Machine-learning estimates, not calculations

Crystal  Symmetry  System  Theory  Remark  Result
Cu2O  Pn-3m, #224  interstitial Ti (Ti_i) diffusion, cuprite, q = +2  estimated DFT (r2SCAN)  -  migration barrier 0.44 eV
hexagonal La2O3  P-3m1, #164  C–N complex (C_La–N_O)  surrogate hybrid DFT (HSE06)  shallow levels aren't counted  (4−/6−) thermodynamic transition level below the conduction band edge 0.61 eV